ML-r2SCAN+rVV10 gives Hf2CdS6 (Pbcn) (at 300 K) an isotopically pure κ$_{ph}$ of 1.91 W/(m·K).

ML-r2SCAN+rVV10 gives Sr2BiCl (R-3m) (temperature: 300) an average lattice thermal conductivity κ$_{L}$ at 300 K without isotope scattering (Boltzmann transport equation, r2SCAN) of 0.98 W/(m·K).

ML-DFT (r2SCAN) gives hexagonal manganese dioxide (P6mm) (temp. 300 K) an isotopically pure κ$_{ph}$ of 82 W/(m·K).

ML-DFT (r2SCAN) predicts that orthorhombic indium arsenate (Pnma) (temp. 300 K) has an isotopically pure κ$_{ph}$ of 4.6 W/(m·K).

ML-DFT (r2SCAN) predicts that tetragonal gallium vanadate (I4$_{1}$/amd) has an average lattice thermal conductivity κ$_{L}$ at 300 K without isotope scattering (Boltzmann transport equation, r2SCAN) of 3.9 W/(m·K).

ML-r2SCAN+rVV10 predicts that TiBeB3Sb2P (I-42d) (at 300 K) has an isotopically pure κ$_{ph}$ of 56 W/(m·K).

ML-r2SCAN+rVV10 gives orthorhombic Ca$_{2}$ThSe$_{4}$ (Pbam) an average lattice thermal conductivity κ$_{L}$ at 300 K without isotope scattering (Boltzmann transport equation, r2SCAN) of 2.62 W/(m·K).

ML-r2SCAN+U+rVV10 predicts that K2Co(CO3)2·4H2O (P21/c) (at 300 K) has an isotopically pure κ$_{ph}$ of 1.12 W/(m·K).

ML-DFT (r2SCAN) predicts that tetragonal LaInN$_{2}$ (I4/mmm) (temperature: 300) has an average lattice thermal conductivity κ$_{L}$ at 300 K without isotope scattering (Boltzmann transport equation, r2SCAN) of 5.1 W/(m·K).

ML-DFT (r2SCAN) predicts that triclinic copper(I) thiocyanate (P1) has an average lattice thermal conductivity κ$_{L}$ at 300 K without isotope scattering (Boltzmann transport equation, r2SCAN) of 1.68 W/(m·K).

ML-DFT (r2SCAN) predicts that MgSe (P42/mnm) (at 300 K) has an isotopically pure κ$_{ph}$ of 10.6 W/(m·K).

ML-DFT (r2SCAN) predicts that rhombohedral ordered Ga$_{0.75}$In$_{1.25}$O$_{3}$ (R3) (temperature: 300) has an average lattice thermal conductivity κ$_{L}$ at 300 K without isotope scattering (Boltzmann transport equation, r2SCAN) of 7.6 W/(m·K).